Surrogate-model predictions for known or invented materials (not simulated directly)

ML-r2SCAN+rVV10 shifted to the HSE06 gap run on RbGdSeTe (space group R3m, #160) finished: birefringence (λ = 589 nm) = 0.249
ML-r2SCAN+rVV10 shifted to the HSE06 gap run on KZn2TaSe4 (space group C2/c, #15) finished: birefringence (λ = 589 nm) = 0.60
ML-r2SCAN shifted to the HSE06 gap run on K5Na3Cd2Bi2F18 (space group P1, #1) finished: birefringence (λ = 589 nm) = 0.0082
ML-r2SCAN+rVV10 shifted to the HSE06 gap run on KBeBr3 (space group C2/m, #12) finished: birefringence (λ = 589 nm) = 0.0212
ML-r2SCAN+rVV10 shifted to the HSE06 gap run on Rb2TcBrF5 (space group I4mm, #107) finished: birefringence (λ = 589 nm) = 0.102
ML-r2SCAN shifted to the HSE06 gap run on BaY4Si3O13 (space group P63) finished: birefringence (λ = 589 nm) = 0.0179
ML-r2SCAN shifted to the HSE06 gap run on Ba3HfSi2O9 (space group P2_1/c, #14) finished: birefringence (λ = 589 nm) = 0.0206
ML-r2SCAN+rVV10 shifted to the HSE06 gap run on AuSbSe2 (space group P4_2/m, #84) finished: birefringence (λ = 589 nm) = 0.30
ML-r2SCAN shifted to the HSE06 gap run on PrBePO (space group R-3m, #166) finished: birefringence (λ = 589 nm) = 0.179
ML-r2SCAN+rVV10 shifted to the HSE06 gap run on SrPuS3 (space group Pnma) finished: birefringence (λ = 589 nm) = 0.43
ML-r2SCAN+rVV10 shifted to the HSE06 gap run on Fr2K2Pu2MgH4Br20 (space group P-1) finished: birefringence (λ = 589 nm) = 0.190
ML-r2SCAN+U shifted to the HSE06 gap run on SnW3(CO4)6 (space group P1, #1) finished: birefringence (λ = 589 nm) = 0.069
ML-r2SCAN+rVV10 shifted to the HSE06 gap run on Mg2GeI6 (space group P-31m) finished: birefringence (λ = 589 nm) = 0.087
ML-r2SCAN+rVV10 shifted to the HSE06 gap run on Cs2Ac2CeS6 (space group C2/m, #12) finished: birefringence (λ = 589 nm) = 0.227
ML-r2SCAN+U shifted to the HSE06 gap run on Sr2Ca2MgRe2O12 (space group R-3m, #166) finished: birefringence (λ = 589 nm) = 0.0230
ML-r2SCAN+U shifted to the HSE06 gap run on RhTi(AsO4)3 (space group R3c, #161) finished: birefringence (λ = 589 nm) = 0.159
ML-r2SCAN+rVV10 shifted to the HSE06 gap run on Cs2LiRhBr6 (space group P-3m1, #164) finished: birefringence (λ = 589 nm) = 0.027
ML-r2SCAN+rVV10 shifted to the HSE06 gap run on TlSn2Br5 (space group P2_1/c, #14) finished: birefringence (λ = 589 nm) = 0.100
ML-r2SCAN+rVV10 shifted to the HSE06 gap run on (VO2)BF4 (space group P2_1/c, #14) finished: birefringence (λ = 589 nm) = 0.124
ML-r2SCAN+rVV10 shifted to the HSE06 gap run on Cs2SrBr4 (space group C2/m, #12) finished: birefringence (λ = 589 nm) = 0.0180
ML-r2SCAN+U shifted to the HSE06 gap run on Pb5Fe4MoO15 (space group C2/m) finished: birefringence (λ = 589 nm) = 0.191
ML-r2SCAN shifted to the HSE06 gap run on SrIn2Sb2O7 (space group R32) finished: birefringence (λ = 589 nm) = 0.111
ML-r2SCAN shifted to the HSE06 gap run on Ti2Pt2SnGe (space group Pm, #6) finished: birefringence (λ = 589 nm) = 0.047
ML-r2SCAN shifted to the HSE06 gap run on Zr15O29(TeO3) (space group P1) finished: birefringence (λ = 589 nm) = 0.062
ML-r2SCAN+rVV10 shifted to the HSE06 gap run on As2P (space group Cm, #8) finished: birefringence (λ = 589 nm) = 0.76
ML-r2SCAN+rVV10 shifted to the HSE06 gap run on MgGa2H8 (space group P-3m1, #164) finished: birefringence (λ = 589 nm) = 0.030
ML-r2SCAN shifted to the HSE06 gap run on PdGeCl6 (space group R-3) finished: birefringence (λ = 589 nm) = 0.077
ML-r2SCAN shifted to the HSE06 gap run on La4Cu2SnGeO12 (space group P-1, #2) finished: birefringence (λ = 589 nm) = 0.136
ML-r2SCAN+rVV10 shifted to the HSE06 gap run on C13Cl13N3O2S (space group P-1, #2) finished: birefringence (λ = 589 nm) = 0.47
ML-r2SCAN+rVV10 shifted to the HSE06 gap run on C13H11ClF3AsO2 (space group P-1, #2) finished: birefringence (λ = 589 nm) = 0.245
ML-r2SCAN+rVV10 shifted to the HSE06 gap run on Tl2VSe2S (space group P-1, #2) finished: birefringence (λ = 589 nm) = 0.64
ML-r2SCAN+rVV10 shifted to the HSE06 gap run on C4H12N6O3 (space group P-1, #2) finished: birefringence (λ = 589 nm) = 0.34